Estimated by a model fitted to DFT

Q: What does ML-r2SCAN+rVV10 give for P63/mmc Ru2B3 (10-12) on Fm-3m Ca (111)?
A: The work of separation is 2.87 J m⁻².

Q: What does ML-r2SCAN+rVV10 give for P-3m1 Ag2BaS2 (0001) on P-3m1 Li2CeP2 (0001)?
A: The work of separation is 1.38 J m⁻².

Task: estimate the ML-r2SCAN+rVV10 result for I4/mmm Sr3Ti2O7(001) on P4/nmm CaHCl(001).
Answer: work of separation 0.46 J m⁻²

Q: What does ML-r2SCAN+rVV10 give for Fm-3m Rh (110) on Fd-3m TiW (111) [bcc (111)]?
A: The work of separation is 6.8 J m⁻².

Task: estimate the ML-r2SCAN+rVV10 result for Cmc21 MoP2 (010) on Pnma TiB (001).
Answer: work of separation 2.88 J m⁻²

Q: What does ML-r2SCAN+rVV10 give for I4/mmm TiAl3(112) on I4/mmm Pa(101)?
A: The work of separation is 2.98 J m⁻².

Q: What does ML-r2SCAN+rVV10 give for Pm-3m YbIn (110) on C2/c Cu6Sn5 (001)?
A: The work of separation is 2.19 J m⁻².

Task: estimate the ML-r2SCAN+rVV10 result for P63/mmc Zr (10-10) on C2/m In2Si2O7 (110) (remark: this method failed a lab check: work of separation).
Answer: work of separation 3.23 J m⁻²

Task: estimate the ML-r2SCAN+rVV10 result for Immm LiC (011) on Fm-3m Be2C (111).
Answer: work of separation 0.7 J m⁻²

Task: estimate the ML-r2SCAN+rVV10 result for Pnnm CaBr2 (110) on P63/mmc BN (0001).
Answer: work of separation 0.21 J m⁻²

Q: What does ML-r2SCAN+rVV10 give for P-3m1 Ta2C (0001) on R-3m Sr3V2O8 (01-15) (remark: this method failed a lab check: work of separation)?
A: The work of separation is 1.95 J m⁻².

Task: estimate the ML-r2SCAN+rVV10 result for Fm-3m YSe (100) on Cmce KO (111) (remark: this method failed a lab check: work of separation).
Answer: work of separation 0.28 J m⁻²

Q: What does ML-r2SCAN+rVV10 give for Pnma TiB (101) on C2/m Ga4GeO8 (20-1) (remark: this method failed a lab check: work of separation)?
A: The work of separation is 2.95 J m⁻².

Q: What does ML-r2SCAN+rVV10 give for the TiN (001)/Sr-terminated cubic perovskite-structured SrVO3 (001) interface (remark: this method has passed no lab check, and failed one on pairs that react)?
A: The work of separation is 0.93 J m⁻².

Q: What does ML-r2SCAN+rVV10 give for P-62m Pd2Si(10-10) on Fm-3m PbS(100) (remark: this method failed a lab check: work of separation)?
A: The work of separation is 1.25 J m⁻².

Task: estimate the ML-r2SCAN+rVV10 result for Fm-3m ScSb(100) on Fm-3m Rh(110).
Answer: work of separation 3.12 J m⁻²

Q: What does ML-r2SCAN+rVV10 give for R-3 BaSnF6 (01-12) on I-42d AgAlTe2 (103)?
A: The work of separation is 0.53 J m⁻².

Q: What does ML-r2SCAN+rVV10 give for Pm-3m VRh3 (100) on R-3m RbLaO2 (10-14) (remark: this method failed a lab check: work of separation)?
A: The work of separation is 1.59 J m⁻².

Task: estimate the ML-r2SCAN+rVV10 result for P-3m1 NiTe2(0001) on P-62m Pd2Si(10-10).
Answer: work of separation 1.61 J m⁻²

Task: estimate the ML-r2SCAN+rVV10 result for Cmc21 Bi2GeO5(100) on Pbcn Rh2O3(100).
Answer: work of separation 2.01 J m⁻²

Task: estimate the ML-r2SCAN+rVV10 result for P4/mmm NbIr(110) on Fd-3m SrPd2(100).
Answer: work of separation 3.54 J m⁻²

Q: What does ML-r2SCAN+rVV10 give for Fm-3m NaBr (110) on Fd-3m ZnRh2O4 (100)?
A: The work of separation is 0.91 J m⁻².

Task: estimate the ML-r2SCAN+rVV10 result for R-3m RbYS2(0001) on F-43m AlP(110).
Answer: work of separation 0.22 J m⁻²

Task: estimate the ML-r2SCAN+rVV10 result for R-3m SmSI (0001) on F-43m GaP (110).
Answer: work of separation 0.19 J m⁻²

Task: estimate the ML-r2SCAN+rVV10 result for P63/mmc VP(10-10) on P21/c Co2Al9(001).
Answer: work of separation 2.94 J m⁻²

Task: estimate the ML-r2SCAN+rVV10 result for Im-3m Mo (110) on I4/mmm RbAgO (101) (remark: this method failed a lab check: work of separation).
Answer: work of separation 0.49 J m⁻²

Q: What does ML-r2SCAN+rVV10 give for Fm-3m PbS (111) on P42/mnm SnO2 (100)?
A: The work of separation is 0.42 J m⁻².

Q: What does ML-r2SCAN+rVV10 give for P63/mmc PtSn(10-10) on R-3m RbSmO2(0001) (remark: this method failed a lab check: work of separation)?
A: The work of separation is 0.5 J m⁻².

Q: What does ML-r2SCAN+rVV10 give for Pm-3m PaIr3(111) on P63/mmc WS2(0001) (remark: this method failed a lab check: work of separation)?
A: The work of separation is 1.22 J m⁻².

Q: What does ML-r2SCAN+rVV10 give for Pnma ZrPtGe (001) on Fd-3m Ge (110) (remark: this method failed a lab check: work of separation)?
A: The work of separation is 2.29 J m⁻².

Task: estimate the ML-r2SCAN+rVV10 result for P4/nmm ZrSiS(001) on P212121 ZnO2H2(101) (remark: this method failed a lab check: work of separation).
Answer: work of separation 0.55 J m⁻²

Q: What does ML-r2SCAN+rVV10 give for Fm-3m Cu (110) on R-3m KLaO2 (0001) (remark: this method failed a lab check: work of separation)?
A: The work of separation is 0.49 J m⁻².